Estimated by a model fitted to DFT

w-AlN, nearest-neighbor pair of a vacancy on the N site and a N vacancy; surrogate HSE06; energy lowering upon pairing, v_N(0) + v_N(+1) → v_N–v_N(+1) 0.53 eV
4H-SiC, substitutional In on the C sublattice diffusing with a C vacancy with charge +3; ML-estimated HSE06; migration energy 5.85 eV
cubic Y2O3 [Ia-3], oxygen interstitial beside a Cu_i interstitial; surrogate HSE06; binding energy (positive if they attract) (Cu_i(+1) + O_i(-2) → Cu_i–O_i(-1)) 0.77 eV
rutile SnO2, germanium atom occupying a tin site paired with magnesium at a tin site; estimated HSE06 (remark: shallow levels aren't counted); transition level for 0/-1 relative to the VBM 1 eV
MgO [Fm-3m], P_i in the +1 charge state, rock-salt; ML-predicted HSE06; migration barrier 1.39 eV
LiTaO3, interstitial Fe [0], rhombohedral; ML-estimated r2SCAN; energy barrier for diffusion (excluding formation) 0.82 eV
polar orthorhombic HfO2, V_Hf-Cu_i complex; ML-HSE06 (remark: shallow levels aren't counted); ε(+1/0) measured down from the conduction band edge 4.69 eV
monoclinic ZrO2 [P21/c], P_Zr substitutional defect immediately neighbouring one Be atom in place of a host Zr atom; ML-estimated HSE06 (remark: shallow levels aren't counted); -1/-3 thermodynamic level (from VBM) 4.44 eV
2H-MoS2, B atom occupying a Mo site paired with Cl replacing a S atom; ML-estimated HSE06; pair binding energy (B_Mo(-2) + Cl_S(+1) → B_Mo–Cl_S(-1)) 1.65 eV
CoSi2, Ga(Si) diffusing via V(Si), fluorite-type; ML-predicted r2SCAN; migration barrier 2.06 eV
A-La2O3, single Ni interstitial as a nearest neighbour of substitutional Ge on the La site; ML-HSE06 (remark: shallow levels aren't counted); +1/-1 ionization level above the VBM 3.4 eV
cubic CeO2, substitutional Ti on the Ce site and Ga at a site normally held by Ce side by side; ML-predicted HSE06 (remark: shallow levels aren't counted); -1/-2 thermodynamic level (from VBM) 3.31 eV